Machine-learning estimates for real and hypothetical materials (not first-principles results).

ML-r2SCAN meta-GGA run on intermetallic Ti2ZnAl3 in Cmmm finished: plasma frequency = 4.13 eV
ML-r2SCAN+U and HSE06 run on gallium indium vanadium oxide Ga2InVO6 in C2/c finished: high-frequency dielectric constant = 3.90
ML-r2SCAN meta-GGA run on Sc2TcAg in Fm-3m, (100) surface finished: specific surface energy = 1.53 J/m²
ML-r2SCAN with HSE06's shift run on melt-quenched amorphous gallium-germanium-silicon-tellurium (23 at.% Ga, 8 at.% Ge, 27 at.% Si and 42 at.% Te) (remark: a learned potential made the glass; this method failed a lab check) finished: estimated optical band gap (Tauc) = 0.87 eV
ML-r2SCAN meta-GGA run on As2ZnGe in P63/mmc, (0001) surface plane finished: specific surface energy = 0.38 J/m²
ML-r2SCAN with HSE06 band edges run on Mg2Au on c-BN(001) (remark: this method failed a lab check) finished: electron barrier height = 2.91 eV
an ML model of a dielectric-dependent hybrid + spin-orbit coupling run on β-AlGaO3/β-Al0.25In0.25Ga1.5O3 heterojunction (substrate: β-Al1.25In0.5Ga0.25O3(−201)) (remark: this method failed a lab check) finished: valence band discontinuity ΔEv (positive if higher in β-AlGaO3) = -0.27 eV
ML-r2SCAN meta-GGA run on MgCoO3 in Cmcm finished: static dielectric constant κ = 20.4